ML-r2SCAN+rVV10 gives a dilute La solute in Bi (R-3m) an impurity solution energy relative to its pure element of -1.31 eV.

ML-DFT (r2SCAN) predicts that a dilute Mn solute in Rh (Fm-3m) has an impurity solution energy relative to its pure element of -0.84 eV.

ML-DFT (r2SCAN) gives a dilute Mn impurity in face-centered cubic Ru an impurity solution energy relative to its pure element of -0.10 eV.

ML-DFT (r2SCAN) predicts that a dilute Fe solute in Nb (Im-3m) has an impurity solution energy relative to its pure element of 0.38 eV.

ML-DFT (r2SCAN) predicts that a dilute Mo impurity in fcc Au has an impurity solution energy relative to its pure element of 1.35 eV.

ML-DFT (r2SCAN) gives a dilute Ru impurity in Ir (Fm-3m) an impurity solution energy relative to its pure element of -0.16 eV.

ML-DFT (r2SCAN) predicts that a dilute Pd impurity in Zr (P63/mmc) has an impurity solution energy relative to its pure element of -0.47 eV.

ML-DFT (r2SCAN) predicts that a dilute Sn impurity in W (Pm-3n) has an impurity solution energy relative to its pure element of 1.64 eV.

ML-DFT (r2SCAN) gives a dilute Mn impurity in face-centered cubic Pd an impurity solution energy relative to its pure element of -1.64 eV.

ML-DFT (r2SCAN) gives a dilute Ga impurity in bcc Mo an impurity solution energy relative to its pure element of -0.22 eV.

ML-DFT (r2SCAN) predicts that a dilute Ag solute in Re (P63/mmc) has an impurity solution energy relative to its pure element of 1.84 eV.

ML-DFT (r2SCAN) gives a dilute Si solute in Ti (P63/mmc) an impurity solution energy relative to its pure element of -1.37 eV.

ML-DFT (r2SCAN) predicts that a dilute S impurity in In (I4/mmm) has an impurity solution energy relative to its pure element of 0.11 eV.